# Estimates from a network trained on simulations (not calculations)

When the MoB(001)/CaO(100) interface is calculated with ML-r²SCAN+rVV10 with HSE06 band edges (remark: this method failed a lab check), the Schottky barrier height for holes is 2.78 eV.

When the hexagonal NbN(10-10)/BaBr2(100) interface is calculated with ML-r²SCAN+rVV10 with HSE06 band edges (remark: this method failed a lab check), the Schottky barrier height for holes is 1.90 eV.

We ran ML-r²SCAN+rVV10 with HSE06 band edges on the ZrRh3(111)/BeTe(110) interface (remark: this method failed a lab check) and found that its Schottky barrier height for holes is 1.01 eV.

We ran ML-r²SCAN+rVV10 with HSE06 band edges on the K(110)/PdS2(001) interface (remark: this method failed a lab check) and found that its Schottky barrier height for holes is 0.62 eV.

We ran ML-r²SCAN+rVV10 with HSE06 band edges on P63/mmc Zr(0001) on Cmcm Ta3N5(110) (remark: this method failed a lab check) and found that its Schottky barrier height for holes is 2.04 eV.

When the Al(110)/Ag2SiO3(001) interface is calculated with ML-r²SCAN+rVV10 with HSE06 band edges (remark: this method failed a lab check), the Schottky barrier height for holes is 1.72 eV.

We ran ML-r²SCAN+rVV10 with HSE06 band edges on the AuSn(10-10)/Rb2Se(110) interface (remark: this method failed a lab check) and found that its Schottky barrier height for holes is 1.77 eV.

We ran ML-r²SCAN+rVV10 with HSE06 band edges on the Ni3P(110)/RbHgF3(100) interface (remark: this method failed a lab check) and found that its Schottky barrier height for holes is 1.82 eV.

We ran ML-r²SCAN+rVV10 with HSE06 band edges on the LuS(100)/Y2Si2O7(110) interface (remark: this method failed a lab check) and found that its Schottky barrier height for holes is 5.64 eV.

When the Re(0001)/trigonal SiO2(01-11) interface is calculated with ML-r²SCAN+rVV10 with HSE06 band edges (remark: this method failed a lab check), the Schottky barrier height for holes is 4.56 eV.

We ran ML-r²SCAN+rVV10 with HSE06 band edges on the Pd4Se(100)/Cs2PtC2(10-10) interface (remark: this method failed a lab check) and found that its Schottky barrier height for holes is 0.50 eV.

When Pm-3m TmTl(110) on R-3m SnSb2Te4(0001) is calculated with ML-r²SCAN+rVV10 with HSE06 band edges (remark: this method failed a lab check; 4f levels left out), the Schottky barrier height for holes is 0.37 eV.

When the Ti2AlC(0001)/Nb2O5(100) interface is calculated with ML-r²SCAN+rVV10 with HSE06 band edges (remark: this method failed a lab check), the Schottky barrier height for holes is 3.71 eV.

We ran ML-r²SCAN+rVV10 with HSE06 band edges on Fm-3m VH2(111) on Aem2 Bi2TeO5(100) (remark: this method failed a lab check) and found that its Schottky barrier height for holes is 2.46 eV.

We ran ML-r²SCAN+rVV10 with HSE06 band edges on the Ag(100)/SrWO4(001) interface (remark: this method failed a lab check) and found that its Schottky barrier height for holes is 4.65 eV.

We ran ML-r²SCAN+rVV10 with HSE06 band edges on the Ti2AlC(0001)/Sc2S3(001) interface (remark: this method failed a lab check) and found that its Schottky barrier height for holes is 1.88 eV.

We ran ML-r²SCAN+rVV10 with HSE06 band edges on I41/amd Te(100) on P63/mmc InSe(0001) (remark: this method failed a lab check) and found that its Schottky barrier height for holes is 1.14 eV.

We ran ML-r²SCAN+rVV10 with HSE06 band edges on the LaPd3(111)/AlInAs2(100) [zincblende (110)] interface (remark: this method failed a lab check) and found that its Schottky barrier height for holes is 0.71 eV.

We ran ML-r²SCAN+rVV10 with HSE06 band edges on Fm-3m NbN(100) on R-3m KSmS2(10-14) (remark: this method failed a lab check; 4f levels left out) and found that its Schottky barrier height for holes is 2.56 eV.

We ran ML-r²SCAN+rVV10 with HSE06 band edges on the Au(111)/ScN(100) interface (remark: this method failed a lab check) and found that its Schottky barrier height for holes is 0.72 eV.

When the SrHg(111)/Bi2O2Se(101) interface is calculated with ML-r²SCAN+rVV10 with HSE06 band edges (remark: this method failed a lab check), the Schottky barrier height for holes is 1.59 eV.

We ran ML-r²SCAN+rVV10 with HSE06 band edges on the ZrPtGe(001)/trigonal La2O3(0001) interface (remark: this method failed a lab check) and found that its Schottky barrier height for holes is 3.45 eV.

We ran ML-r²SCAN+rVV10 with HSE06 band edges on P63/mmc Lu(0001) on P-3m1 SnS2(0001) (remark: this method failed a lab check) and found that its Schottky barrier height for holes is 1.60 eV.

When Fm-3m TiN(100) on Pnma LaInO3(100) is calculated with ML-r²SCAN+rVV10 with HSE06 band edges (remark: this method failed a lab check), the Schottky barrier height for holes is 3.66 eV.